Machine-learning estimates for materials that may not exist:

ML-r²SCAN gives a film of MoPt2Si3 on InAlP2 (110) a γ_int of 0.9 J m⁻².
ML-r²SCAN predicts that rhombohedral GeS2F12 [R-3] has a r2SCAN electronic dielectric constant of 2.1.